ML-r²SCAN+rVV10 gives non-crystalline 49.2TeO2·24GeO2·9.3Ta2O5·17.5SiO2 (remark: a learned potential made the glass) a Young's modulus of elasticity of 59 GPa.